CrAlSe3 [#36]; ML-HSE06 hybrid DFT; high-frequency dielectric constant 7.6
MnAcLiP2 [#146]; ML-r2SCAN meta-GGA; high-frequency dielectric constant ε∞ (r2SCAN) 10
C9H10F6O5 [#4]; ML-HSE06 hybrid DFT; high-frequency dielectric constant 2.2
Sr3SiO4Br2 [P-1]; ML-HSE06 hybrid DFT; high-frequency dielectric constant 2.9
Ti3Lu6Nd3Li3O20 [#1]; ML-r2SCAN meta-GGA; high-frequency dielectric constant 4.7
Mg3ZnTe4 [Pmn21]; ML-r2SCAN and r2SCAN+rVV10; high-frequency dielectric constant 5.5
Rb2Li3GaS4 [Ibam]; ML-r2SCAN meta-GGA; high-frequency dielectric constant 3.7
TaGdLaSbO8 [#134]; ML-r2SCAN and r2SCAN+rVV10; high-frequency dielectric constant 4.4
Ta5NaCs4O15 [#6]; ML-r2SCANh; high-frequency dielectric constant 4.1
CsAgBr2O6 [#12]; ML-r2SCANh; high-frequency dielectric constant 2.9
La3P5O12 [#217]; ML-r2SCAN meta-GGA; high-frequency dielectric constant ε∞ (r2SCAN) 3.4
NiLiRb2F6 [#139]; ML-r2SCAN+U and HSE06; high-frequency dielectric constant 2.4